Estimates, from a fitted model

For each compound: ML-estimated fundamental band gap [eV]; ML-estimated room-temperature thermal conductivity [W/mK]; ML-estimated Debye temperature [K]; ML-estimated volume modulus [GPa]; ML-estimated enthalpy of formation from the elements [eV atom⁻¹]
Cu2Hg0.1Cd0.9GeS4 | 1.86, 1.80, 291, 76, -0.50
CaTi4Zn3O12 | 3.07, 2.44, 613, 198, -2.89
Tl0.9In0.67Sn0.33Se2 | 1.54, 0.398, 147, 23.9, -0.52
CdCu0.2Co0.8Se2O6 | 3.10, 1.99, 297, 51, -1.13
Ca2Sb2S3O2 | 2.20, 1.54, 252, 40.9, -1.70
K2La2Ir3O10 | 0.39, 3.09, 341, 128, -1.98
SbAgZnS3 | 1.91, 0.56, 212, 36.6, -0.47
KVS3 | 1.28, 1.25, 212, 18.6, -1.08